compound	symmetry	system	functional	remark	result
tetragonal Mg3SrTi4O12	I4mm, #107	interchange of one Mg atom and one Sr atom, charge: 0	ML-DFT (r2SCAN)	-	swap energy ΔE_swap for two nearby atoms 1.99 eV
stack with a mixed oxide of aluminum (50%) and ytterbium (50%) between amorphous SiO2 and amorphous HfO2 at a coverage of 10.9×10¹⁴ cations/cm²	-	-	ML-DFT (r2SCAN)	a learned potential made the glass; this method failed a lab check; the HfO2 is largely crystalline	V_th shift -0.084 V